Compound & Theory & Remark & Estimated Tauc bandgap E_g [eV] \\
\hline
Ti58Ge42 glass & ML-r2SCAN with HSE06's shift & a learned potential made the glass; this method failed a lab check & 2.78 \\